According to ML-HSE06+SOC, In0.4375Al0.5625As0.5P0.5/Si on Ge(001) (remark: this method failed a lab check) has a hole barrier from the first layer into the second of -0.34 eV.
According to ML-HSE06+SOC, a Ge/AlP0.6875As0.3125 heterostructure, strained to Al0.5Ga0.5P (001) (remark: this method failed a lab check) has a hole barrier from the first layer into the second of 1.68 eV.
At the ML-HSE06+SOC level, an Al0.8125In0.1875Sb/In0.375Al0.3125Ga0.3125As heterostructure, strained to AlP0.1875Sb0.8125 (001) (remark: this method failed a lab check) shows a hole barrier from the first layer into the second of 0.43 eV.
According to ML-HSE06+SOC, a Cd0.375Zn0.625Se/Al0.5In0.5As heterostructure, strained to InSb (110) (remark: this method failed a lab check) has a hole barrier from the first layer into the second of -0.51 eV.
At the ML-HSE06+SOC level, Ge0.96875Sn0.03125/Al0.9375Ga0.0625As0.375P0.625 on Ge(110) (remark: this method failed a lab check) shows a hole barrier from the first layer into the second of 1.49 eV.
At the ML-HSE06+SOC level, a Ge0.25Si0.75/Si heterostructure, strained to Ge (110) (remark: this method failed a lab check) shows a hole barrier from the first layer into the second of 0.13 eV.
At the ML-HSE06+SOC level, a CdTe/Cd0.6875Mg0.3125Se0.125Te0.875 heterostructure, strained to Hg0.4375Cd0.5625Te (001) (remark: this method failed a lab check) shows a hole barrier from the first layer into the second of 0.20 eV.
At the ML-HSE06+SOC level, a GaSb/Zn0.5625Cd0.4375S0.3125Se0.6875 heterostructure, strained to InP (001) (remark: this method failed a lab check) shows a hole barrier from the first layer into the second of 1.77 eV.
According to ML-HSE06+SOC, Al0.25Ga0.75As0.3125P0.6875/AlAs0.25P0.75 on GaAs(001) (remark: this method failed a lab check) has a hole barrier from the first layer into the second of 0.47 eV.
At the ML-HSE06+SOC level, a GaP/Al0.875In0.125As heterostructure, strained to In0.0625Al0.9375As0.5P0.5 (001) (remark: this method failed a lab check) shows a hole barrier from the first layer into the second of 0.03 eV.
According to ML-HSE06+SOC, a Ge0.90625Si0.09375/Ge0.28125Si0.71875 heterostructure, strained to GaAs (110) (remark: this method failed a lab check) has a hole barrier from the first layer into the second of 0.38 eV.
According to ML-HSE06+SOC, a GaP0.125As0.875/GaSb0.4375As0.5625 heterostructure, strained to InP (001) (remark: this method failed a lab check) has a hole barrier from the first layer into the second of -0.20 eV.